According to ML-DFT (r2SCAN), Al₃Ag₅Mg₂ (Cmc2₁) has a ρλ of 17 ×10⁻¹⁶ Ω m².
At the ML-r2SCAN with HSE06 band edges level, a N_O center in Nb₂SrO₄ (Pbcm) (remark: further charges may be stable) shows a trap depth Ec − Et (0/−) of 1.8 eV.